Estimates for ideal, clean interfaces

| formula | theory | remark | result |
|---|---|---|---|
| NiAl(110) with a Zr<sub>5</sub>Al<sub>3</sub>C(0001) overlayer | surrogate r²SCAN+rVV10 | - | work of interfacial separation 3.2 J/m² |
| BeO<sub>2</sub>H<sub>2</sub>(101) with a LaMg<sub>3</sub>(111) overlayer | surrogate r²SCAN+rVV10 | this method failed a lab check: work of separation | work of interfacial separation 0.7 J/m² |
| V<sub>2</sub>AlC(10-10) with a NbPd<sub>3</sub>(001) overlayer | surrogate r²SCAN+rVV10 | - | work of interfacial separation 3.34 J/m² |
| Pm-3m Ti3AlC(110) on P6222 NbSi2(10-10) | surrogate r²SCAN+rVV10 | - | work of interfacial separation 4.44 J/m² |
| BaCu<sub>2</sub>Se<sub>2</sub>(101) with a BiF<sub>3</sub>(100) overlayer | surrogate r²SCAN+rVV10 | - | work of interfacial separation 1.13 J/m² |
| YPo(100) with an Ir<sub>2</sub>P(100) overlayer | surrogate r²SCAN+rVV10 | - | work of interfacial separation 3.06 J/m² |
| PtAs<sub>2</sub>(100) with a BaNbO<sub>3</sub>(100) overlayer | surrogate r²SCAN+rVV10 | this method failed a lab check: work of separation | work of interfacial separation 1.83 J/m² |
| Im-3m W(100) on P4/nmm CuMnAs(100) | surrogate r²SCAN+rVV10 | - | work of interfacial separation 3.9 J/m² |
| AuSn(10-11) with a Mg(10-10) overlayer | surrogate r²SCAN+rVV10 | - | work of interfacial separation 1.92 J/m² |
| ScAl<sub>3</sub>(110) with a SrAg<sub>5</sub>(0001) overlayer | surrogate r²SCAN+rVV10 | - | work of interfacial separation 2.11 J/m² |
| TiAl(101)/HfN(110) (rock salt type) interface | surrogate r²SCAN+rVV10 | this method has passed no lab check, and failed one on pairs that react | work of separation (WoS) 3.35 J/m² |
| BeO(0001)B with a Rh(111) overlayer | surrogate r²SCAN+rVV10 | this method failed a lab check: work of separation | work of interfacial separation 1.4 J/m² |
| Pm-3m BaSnO3(100) on Pnma ThS2(100) | surrogate r²SCAN+rVV10 | - | work of interfacial separation 1.42 J/m² |
| I41md NbAs(001) on P4/nmm LiOH(001) | surrogate r²SCAN+rVV10 | this method failed a lab check: work of separation | work of interfacial separation 0.92 J/m² |
| ZnAl<sub>2</sub>S<sub>4</sub>(100) with a Sr<sub>2</sub>Ge(100) overlayer | surrogate r²SCAN+rVV10 | - | work of interfacial separation 1.35 J/m² |
| Pm-3m TiIr3(110) on Fm-3m Rb2O(110) | surrogate r²SCAN+rVV10 | this method failed a lab check: work of separation | work of interfacial separation 1.88 J/m² |